- barium ditelluride (112) [I4/mcm]/lanthanum oxide (0001) [P-3m1] interface: ML-r2SCAN+rVV10 (remark: this method failed a lab check) ideal work of separation (W_sep) 0.66 J/m^2